Within ML-r²SCAN with HSE06 band edges, MoPt2Si3 on AlN(000-1) (remark: this method failed a lab check) is found to have a Schottky barrier Φ_p of 3.61 eV.

Within ML-r²SCAN with HSE06 band edges, the NbCr2–F-terminated diamond(111) interface (remark: this method failed a lab check) is found to have a Schottky barrier Φ_p of 4.49 eV.

the Pt2Sn3–Si(111) interface, with interfacial Cl was studied in ML-r²SCAN with HSE06 band edges (remark: this method failed a lab check), where its Schottky barrier Φ_p equals 0.48 eV.

the ErPt2–AlP(001) interface was studied in ML-r²SCAN with HSE06 band edges (remark: this method failed a lab check; 4f levels left out), where its Schottky barrier Φ_p equals 1.76 eV.